# Properties predicted by machine learning for materials that may not exist

ML-r2SCAN+rVV10 predicts that glassy Ti₀.₃₈Zr₀.₂₆Hf₀.₂₆W₀.₁O₂.₁ (remark: a learned potential made the glass) has a density (d) of 6.13 g/cm^3.

ML-r2SCAN+rVV10 predicts that amorphous In55Sn26La19 oxide (remark: a learned potential made the glass) has a density (d) of 6.64 g/cm^3.

ML-r2SCAN+rVV10 gives glassy As₀.₁₇Sb₀.₃₇S₀.₄₆ (remark: a learned potential made the glass) a density (d) of 4.31 g/cm^3.

ML-r2SCAN+rVV10 predicts that glassy Si₀.₅₈La₀.₃₂Ta₀.₁O₁.₈₉ (remark: a learned potential made the glass) has a density (d) of 4.39 g/cm^3.

ML-r2SCAN+rVV10 predicts that amorphous Ge41As26Sn33 (remark: a learned potential made the glass) has a density (d) of 5.80 g/cm^3.

ML-r2SCAN+rVV10 predicts that glassy As₀.₁₅Sb₀.₃₆Te₀.₂S₀.₂₉ (remark: a learned potential made the glass) has a density (d) of 4.95 g/cm^3.

ML-r2SCAN meta-GGA predicts that amorphous Co78P7Si10Hf5 (remark: a learned potential made the glass) has a density (d) of 8.75 g/cm^3.

ML-r2SCAN+rVV10 gives glassy silicon aluminum calcium oxynitride (Al/(Si+Al+Ca) = 0.23, Ca/(Si+Al+Ca) = 0.07, N/(N+O) = 0.23) (remark: a learned potential made the glass) a density (d) of 2.67 g/cm^3.